Machine-learning estimates, not calculations

Calculations on Re on the Ga sublattice and the Hf_Ga substitutional defect side by side in zinc-blende GaAs (space group F-43m) with estimated HSE06 yield a binding energy (positive if they attract) (Hf_Ga(+1) + Re_Ga(0) → Hf_Ga–Re_Ga(+1)) of 0.18 eV.